Surrogate-model predictions

formula & functional & remark & work of separation [J/m²] \\
\hline
Fm-3m Fe3Si(110) on P42/mnm SnO2(100) & ML-predicted r²SCAN+rVV10 & this method failed a lab check: work of separation & 2.85 \\